Properties predicted by machine learning for known or invented materials (not calculations)

ML-r²SCAN gives a dilute Te solute in Re (rhenium) [P6_3/mmc, hexagonal] a solution energy referenced to the solute's elemental chemical potential of 2.73 eV. ML-r2SCAN+rVV10 predicts that a (131)-oriented surface of Mg3N6Po2 [C2/m, monoclinic] has a valence band maximum below the vacuum level of 4.62 eV. ML-r2SCAN+rVV10 with HSE06 band edges gives Te on Y's site in Y4As2Te3 [P-3m1] (in the growth that favours it most) (remark: further charges may be stable) a formation energy with the Fermi level at midgap of 2.35 eV. an ML model of a dielectric-dependent hybrid with spin–orbit coupling predicts that a Ca0.5Ba0.5SnO3/Pb0.5Ba0.5TiO3 heterostructure on YLuO3(001) (remark: this method failed a lab check) has a ΔE_c (Ba0.5Pb0.5TiO3 relative to Ba0.5Ca0.5SnO3) of 0.06 eV. ML-r2SCAN+rVV10 with HSE06 band edges predicts that P4_2/mnm iridium oxide (100)/P31c silicon nitride (10-10) (remark: this method failed a lab check) has a barrier height Φ_Bn of 4.90 eV. ML-r2SCAN with HSE06 band edges gives the Ta3Sb/O-terminated diamond(001) contact (remark: this method failed a lab check) a barrier height Φ_Bn of 2.88 eV. ML-r²SCAN predicts that non-crystalline Si17.8Ta9.1Sc3.2Ti2.3O67.6 (remark: a learned potential made the glass) has a formation energy of -3.00 eV per atom. ML-r²SCAN predicts that amorphous Mg50Ti50 oxide (remark: a learned potential made the glass) has a static k value of 19.7. an ML model of a learned potential gives amorphous As62Te33S5 a volumetric mass density of 5.00 g cm⁻³. ML-r²SCAN predicts that HfMo2 on α-Ga2O3(0001) has an interfacial energy of -3.31 J/m2. ML-r2SCAN with hybrid band edges gives an amorphous Hf0.8Er0.2O1.9/gallium nitride gate stack (remark: a learned potential made the glass; this method failed a lab check; 4f levels left out) a ΔE_c (Hf0.8Er0.2O1.9 relative to GaN) of 1.83 eV. ML-r²SCAN gives non-crystalline B23.7Mg21.9O48.4N6 (remark: a learned potential made the glass) a static k value of 7.15. ML-r2SCAN+rVV10 gives amorphous Au95Y5 oxide (remark: a learned potential made the glass) an elastic modulus (E) of 58 GPa. ML-r²SCAN predicts that the Ba-Mg-Ag-Al compound BaMgAgAl2 [Imm2, orthorhombic] has an intraband plasma frequency of 4.36 eV. ML-GGA-PBEsol predicts that a (10-12)-oriented surface of CN3Sc4 [P6_3/mmc, hexagonal] has a work function of 3.14 eV. ML-r2SCAN with HSE06 band edges predicts that the Sb_Te defect in Cs3SbTe4 [I-43m, cubic] (remark: further charges may be stable) has an acceptor level (0/-) above E_v of 1.16 eV.